Output of a DFT surrogate for materials that may not exist:

Compound; Space group; Theory; Solar absorptance αs (opaque) [%]
Mg₃Rh₂Pd; P4/mmm, tetragonal; ML-DFT (r2SCAN); 32.8
Sc₄HCSb; Cmcm, orthorhombic; ML-DFT (r2SCAN); 56.3
Sn₄NiAg₃; P4/mmm, tetragonal; ML-DFT (r2SCAN); 23.5
Co₄P₃; I4/mmm, tetragonal; ML-DFT (r2SCAN); 45.0
Ca₂Al₂Cd₂AgPd₃; P4̄m2, tetragonal; ML-DFT (r2SCAN); 23.1
FeCoP₂; P2₁/m, monoclinic; ML-DFT (r2SCAN); 52.1
HfZr2Pd; P4/mmm; ML-DFT (r2SCAN); 36.6
YScRhPt; P4mm, tetragonal; ML-DFT (r2SCAN); 37.9
SrIrGaAl₂; Imm2, orthorhombic; ML-DFT (r2SCAN); 37.2
Sc₂In₈Fe₂Ni₂Rh₅; R3̄m, rhombohedral; ML-DFT (r2SCAN); 42.2
MnCu3; Pm-3m; ML-DFT (r2SCAN); 34.2
Ti₄C₂S; Cmcm, orthorhombic; ML-DFT (r2SCAN); 45.3